Estimates for ideal, clean interfaces

{"compound": "I4/mmm TiGa3(112) on Pnma GdScO3(100)", "method": "ML-estimated r2SCAN+rVV10", "remark": "this method failed a lab check: work of separation", "ideal work of separation (W_sep) [J m⁻²]": 1.57}
{"compound": "ThO2(110) [Fm-3m]/CaSnO3(01-12) [R-3] junction", "method": "ML-estimated r2SCAN+rVV10", "ideal work of separation (W_sep) [J m⁻²]": 1.36}
{"compound": "BaMoO3(110) [Pm-3m]/CsPbBr3(010) [Pnma] junction", "method": "ML-estimated r2SCAN+rVV10", "remark": "this method failed a lab check: work of separation", "ideal work of separation (W_sep) [J m⁻²]": 0.77}
{"compound": "YPt3(100) [Pm-3m]/LaPd3(110) [Pm-3m] junction", "method": "ML-estimated r2SCAN+rVV10", "ideal work of separation (W_sep) [J m⁻²]": 3.51}